Output of a DFT surrogate for materials that may not exist (not first-principles results)

a-Nb2O5–ZrO2–Sc2O3–SiO2 (52.4 mol% Nb2O5, 24.2 mol% ZrO2, 8.9 mol% Sc2O3, 14.5 mol% SiO2) was studied in ML-r2SCAN with HSE06's shift (remark: a learned potential made the glass; this method failed a lab check), where its predicted Tauc gap equals 4.3 eV. Bi2Se9 (space group No. 2) was studied in ML-r2SCAN and r2SCAN+rVV10, where its high-frequency dielectric constant equals 12. Within ML-r2SCAN, In2SnPd9 (space group No. 123) is found to have a bulk modulus of 162 GPa. Within ML-HSE06, VO3S2Cl2 (space group No. 2) is found to have a predicted bandgap energy of 2.8 eV.